Approximate values from a learned model for materials that may not exist.

Calculations on sodium vacancy hopping in NaFeS2 (I4/mcm) (ion charge: 1, path: the easiest) with ML-r2SCAN on a learned potential's paths yield an activation barrier for hopping of 0.4 eV.
With ML-r2SCAN on a learned potential's paths, we obtain for carbon vacancy hopping in Fe3AlC (Pm-3m) (path: the easiest) an activation barrier for hopping of 2.9 eV.
Calculations on oxygen vacancy hopping in Al3Cr3Sb2Ir2O15 (P3) (ion charge: 2, path: the easiest) with ML-r2SCAN on a learned potential's paths yield an activation barrier for hopping of 1.6 eV.
With ML-HSE06 on a learned potential's paths, we obtain for Mg migration by the interstitial mechanism in Mg2Ti3O8 (P4332) (charge: 2, path: the easiest) an activation barrier for hopping of 1.9 eV.
Calculations on aluminum vacancy hopping in Sn3Al4C6 (R-3m) (path: the easiest) with ML-r2SCAN on a learned potential's paths yield an activation barrier for hopping of 1.5 eV.
Calculations on magnesium vacancy hopping in MgV2O6 (P-1) (ion charge: 2, path: the easiest) with ML-HSE06 on a learned potential's paths yield an activation barrier for hopping of 1.2 eV.
With ML-r2SCAN on a learned potential's paths, we obtain for barium vacancy hopping in Ba3P6O6N8 (P-3) (ion charge: 2, path: the easiest) an activation barrier for hopping of 2.1 eV.
Calculations on diffusion of interstitial strontium in Sr2Hf7O16 (R-3) (ion charge: 2, path: the easiest) with ML-HSE06 on a learned potential's paths yield an activation barrier for hopping of 1.6 eV.